Ag₂TlCsF₆ [P-1] by ML-r2SCAN → effective mass of a hole (m*h) 6.2 m_e
NbSi₂(110) slab [Pmmn] by ML-r2SCAN → surface energy 2.04 J/m^2
melt-quenched amorphous Ge₃₄Sb₉Si₅₇ by an ML model of a learned potential → volumetric mass density 4.31 g/cm^3
MgS [C2/c], interstitial S, in the growth environment that most promotes this defect by ML-r2SCAN+rVV10 with HSE06 band edges (remark: further charges may be stable) → defect formation energy at mid-gap 1.57 eV